Q: What does ML-DFT (r2SCAN) give for CoCaB14(101) (space group Imma) (from the bulk band edges)?
A: The IP is 5.00 eV.

Task: estimate the ML-hybrid DFT (HSE06) result for BiLa3S6(010) (space group Cmc21) (from the bulk band edges).
Answer: IP 6.47 eV

Q: What does ML-DFT (r2SCAN) give for BeLiSb(100) (space group F-43m) (from the bulk band edges)?
A: The IP is 3.68 eV.

Task: estimate the ML-DFT (r2SCAN) result for Tc2LaK6N7(10-11) (space group P63mc) (from the bulk band edges).
Answer: IP 2.01 eV

Q: What does ML-r2SCAN+rVV10 give for the (100) surface of HgZnSe2 (space group Pmn21) (from the bulk band edges)?
A: The IP is 5.50 eV.

Task: estimate the ML-hybrid DFT (HSE06) result for Pt2Fe2O7(10-1) (space group P21/c) (from the bulk band edges).
Answer: IP 7.25 eV

Task: estimate the ML-r2SCAN+U result for the (101) surface of Ag2TcF6 (space group P42/mnm) (from the bulk band edges).
Answer: IP 6.77 eV

Q: What does ML-DFT (r2SCAN) give for the (10-11) surface of Ba3MgPtO6 (space group R-3c) (from the bulk band edges)?
A: The IP is 3.71 eV.

Task: estimate the ML-hybrid DFT (HSE06) result for WZr2O7(100) (space group C2/m) (from the bulk band edges).
Answer: IP 8.45 eV

Task: estimate the ML-hybrid DFT (HSE06) result for SrAlO4B(010) (space group Pccn) (from the bulk band edges).
Answer: IP 6.84 eV

Q: What does ML-r2SCAN+rVV10 give for Ag2GeS3(010) (space group Pnnm) (from the bulk band edges)?
A: The IP is 5.87 eV.

Task: estimate the ML-hybrid DFT (HSE06) result for NbCrSr2O6(10-12) (space group P63/mmc) (from the bulk band edges).
Answer: IP 6.20 eV

Q: What does ML-hybrid DFT (HSE06) give for HfBa5N4F2(111) (space group Amm2) (from the bulk band edges)?
A: The IP is 2.01 eV.

Task: estimate the ML-DFT (r2SCAN) result for AgGaSe2O8(10-1) (space group C2/m) (from the bulk band edges).
Answer: IP 7.48 eV

Q: What does ML-hybrid DFT (HSE06) give for Sr3As4S9(100) (space group Pna21) (from the bulk band edges)?
A: The IP is 5.56 eV.

Task: estimate the ML-DFT (r2SCAN) result for Rh7AlBa8F40(001) (space group P-1) (from the bulk band edges).
Answer: IP 5.60 eV